# Properties predicted by machine learning for possibly hypothetical materials (not first-principles results)

glassy Fe0.55Si0.45 (2.800 g/cc) was studied in ML-r²SCAN+rVV10 (remark: a learned potential made the glass), where its Young's modulus E equals 234 GPa.